Estimates, from a fitted model

Caption: V2Ti2O9 (Fdd2) unit cell. ML-estimated band gap: 2.58 eV.
Caption: Zn0.21Mg0.79S unit cell. ML-estimated band gap: 3.96 eV.
Caption: GaAs₀.₇₃Sb₀.₂₇ unit cell. ML-estimated band gap: 0.99 eV.
Caption: Rb₂PtBr₆ unit cell. ML-estimated band gap: 1.81 eV.